Estimates for ideal, clean interfaces

ML-predicted r2SCAN+rVV10 gives Pm-3m K3OI(100) on Fm-3m BaO(100) a work of separation of 0.87 J/m². ML-predicted r2SCAN+rVV10 gives cubic Nb3Pt(110) on top of cubic Ta(110) a work of separation of 4.69 J/m². ML-predicted r2SCAN+rVV10 predicts that R-3c InF3(10-14) on Fm-3m K2Pt(110) has a work of separation of 1.72 J/m². ML-predicted r2SCAN+rVV10 predicts that Sb(0001) on TaN(001) (rock salt structure) (remark: this method has passed no lab check, and failed one on pairs that react) has a work of separation of 1.23 J/m². ML-predicted r2SCAN+rVV10 gives orthorhombic NiGe(001) on top of rhombohedral IrF3(10-14) (remark: this method failed a lab check: work of separation) a work of separation of 2.64 J/m². ML-predicted r2SCAN+rVV10 gives cubic TaC(100) on top of cubic Ir(110) a work of separation of 3.94 J/m². ML-predicted r2SCAN+rVV10 predicts that cubic Al(110) on top of cubic Ti3AlC(110) has a work of separation of 4.37 J/m². ML-predicted r2SCAN+rVV10 predicts that Pm-3m LaB6(111) on R-3 CaSnF6(11-20) (remark: this method failed a lab check: work of separation) has a work of separation of 0.68 J/m². ML-predicted r2SCAN+rVV10 predicts that cubic Rb2O(111) on top of trigonal MgI2(0001) has a work of separation of 0.22 J/m². ML-predicted r2SCAN+rVV10 predicts that hexagonal Ti(0001) on top of orthorhombic Li3PO4(110) (remark: this method failed a lab check: work of separation) has a work of separation of 1.1 J/m². ML-predicted r2SCAN+rVV10 gives Fm-3m Fe3Al(110) on P-1 Ca2V2O7(001) (remark: this method failed a lab check: work of separation) a work of separation of 1.76 J/m². ML-predicted r2SCAN+rVV10 gives K(110) on top of LaGaO3(100) (orthorhombic perovskite type) (remark: this method failed a lab check: a work of adhesion's change between two substrates) a work of separation of 0.76 J/m².